Formula, Space group, Theory, Result
Tl2CaSiO4, C2221, ML-r²SCAN+rVV10, hole mass 1.17 m₀
ZrLa2S5, "Pnma, No. 62", ML-r²SCAN, hole mass 0.72 m₀
Sn2VCsF11, "I222, No. 23", ML-r²SCAN+U+rVV10, hole mass 28.9 m₀
Ta2ThCaO8, "Pbcn, No. 60", ML-r²SCAN, hole mass 3.3 m₀
Al2DyLaO6, "R32, No. 155", ML-r²SCAN, hole mass 1.84 m₀
ZnSiS3, "C2/m, No. 12", ML-r²SCAN+rVV10, hole mass 1.25 m₀
W4V3Mn8MgO24, "R3, No. 146", ML-r²SCAN+U, hole mass 9.8 m₀
La2SrAs2P4S10, "P-1, No. 2", ML-r²SCAN+rVV10, hole mass 2.33 m₀
Mg10Se2S3O5, "P-1, No. 2", ML-r²SCAN, hole mass 1.22 m₀
SrBiTaO4F2, Pc, ML-r²SCAN+rVV10, hole mass 2.46 m₀
TiV2O6, Cm, ML-r²SCAN+U, hole mass 8.7 m₀
CrMg3N4, "Pmn2_1, No. 31", ML-r²SCAN, hole mass 2.13 m₀
Ag3Ga6B2HO12, "Cmm2, No. 35", "ML-r²SCAN, averaged at 300 K, over all directions", average hole effective mass 5.6 m₀
Mg3(SH)2F4, P-1, ML-r²SCAN, hole mass 1.89 m₀
O3H8BrNPd, "P-3, No. 147", ML-r²SCAN+rVV10, hole mass 4.4 m₀
Zr(PO4)F, C2/c, ML-r²SCAN, hole mass 4.5 m₀
C20H24BrNO3, "P1, No. 1", ML-r²SCAN+rVV10, hole mass 12.6 m₀
C9H10N2OSe, P21, ML-r²SCAN+rVV10, hole mass 6.1 m₀
MgLiKSiS4, "I-4, No. 82", ML-r²SCAN+rVV10, hole mass 1.92 m₀
AlGeSbSe6, "Ima2, No. 46", ML-r²SCAN, hole mass 1.48 m₀
MnSO3, P21/c, ML-r²SCAN+U, hole mass 11.3 m₀
Sn12SrNa10, "I-43m, No. 217", ML-r²SCAN, hole mass 1.00 m₀
ordered Ba1.5Ca1.5HgSe0.5S3.5, "P3, No. 143", "ML-HSE06 with spin-orbit coupling where it matters, averaged at 300 K, over all directions", average hole effective mass (HSE06) 1.43 m₀
Li12Mg3GePt8Cl36, "P-3m1, No. 164", ML-r²SCAN+rVV10, hole mass 5.2 m₀
RaTe3, "P-42_1m, No. 113", ML-r²SCAN+rVV10, hole mass 1.43 m₀
Rb2TiCl5, I4mm, ML-r²SCAN+U+rVV10, hole mass 10.2 m₀
niocalite (NbCa7Si4O17F), -, ML-r²SCAN, hole mass 13.0 m₀
HfGe8Si7, "F-43m, No. 216", ML-r²SCAN, hole mass 0.35 m₀
PbSb4Te7, "P-3m1, No. 164", ML-r²SCAN, hole mass 0.171 m₀
NbSrCsS4, "P2_1/m, No. 11", ML-r²SCAN+rVV10, hole mass 1.58 m₀
PbBa2F8, "C2/m, No. 12", ML-r²SCAN, hole mass 8.7 m₀
C30H30N6O4, P-1, "ML-r²SCAN+rVV10, without spin-orbit coupling, averaged at 300 K, over all directions", average hole effective mass 9.3 m₀